Within ML-r²SCAN, SmPtGe (space group Pnma) is found to have a bulk resistivity at room temperature of 46.3 μΩ·cm. Within ML-PBEsol + SOC, Pt3Zn (space group P4_2/n) is found to have a bulk resistivity at room temperature of 52 μΩ·cm. Within ML-r²SCAN, Hf2Fe9Ru3C14 (space group P4mm) is found to have a bulk resistivity at room temperature of 58 μΩ·cm. Within ML-PBEsol, Ti4CO (space group Imma) is found to have a bulk resistivity at room temperature of 44.8 μΩ·cm. Within ML-r²SCAN, MnIrPtAl (space group Pmc2_1) is found to have a bulk resistivity at room temperature of 23.3 μΩ·cm. RuCuZn3 (space group Cmcm) was studied in ML-PBEsol, where its bulk resistivity at room temperature equals 17.4 μΩ·cm. Within ML-r²SCAN, Zn2Ni (space group P6222) is found to have a bulk resistivity at room temperature of 14.2 μΩ·cm. Ce2PaS6 (space group Immm) was studied in ML-PBEsol, where its bulk resistivity at room temperature equals 111 μΩ·cm. Within ML-r²SCAN, W2Mn5Ge2 (space group I4/mmm) is found to have a bulk resistivity at room temperature of 63 μΩ·cm. GdAl3B2 (space group P6/mmm) was studied in ML-PBEsol, where its bulk resistivity at room temperature equals 22.3 μΩ·cm. Within ML-PBEsol + SOC, CdTe (space group P63/mmc) is found to have a bulk resistivity at room temperature of 67 μΩ·cm. Within ML-PBEsol, Ce3GaN (space group Pm-3m) is found to have a bulk resistivity at room temperature of 52 μΩ·cm. Within ML-r²SCAN, GaPd2Cu3 (space group P4/nmm) is found to have a bulk resistivity at room temperature of 5.5 μΩ·cm. Within ML-r²SCAN, ordered In0.5Ga0.5Sn (space group I-42d) is found to have a bulk resistivity at room temperature of 34.1 μΩ·cm. Within ML-PBEsol, manganese monoboride (space group Pnma) is found to have a bulk resistivity at room temperature of 25.5 μΩ·cm. Within ML-r²SCAN, Ta4CuSi2GeRu7 (space group Fddd) is found to have a bulk resistivity at room temperature of 78 μΩ·cm.